For FeCuSeF: ML-estimated ionization energy ≈ 4.75 eV